Estimates, from a fitted model

# ML-estimated tensile modulus [GPa]; ML-estimated melting point T_m [K]; ML-estimated formation energy [eV/atom]; ML-estimated bulk modulus [GPa]
Ta2AlSi | 270 2166 -0.43 189
PNbCr2O8 | 200 1867 -2.6 119
FeC | 300 1736 0.08 225
NiRh2Si4 | 190 1480 -0.56 179
Nd2Ni12As7 | 160 1477 -0.59 148
ErV2Zr4 | 77 1407 -0.04 84
HfCoAs | 240 1954 -0.8 176
LaTlSe2 | 51 1462 -1.6 35.7